Estimated by a model fitted to DFT

trigonal MgBe2N2(0001) on a cubic AlSb(111)A substrate | ML-r2SCAN+rVV10 | work per unit area to separate the interface into two free surfaces 0.6 J/m^2
cubic ZrC(100) on a tetragonal InBi(001) substrate | ML-r2SCAN+rVV10 | work per unit area to separate the interface into two free surfaces 0.87 J/m^2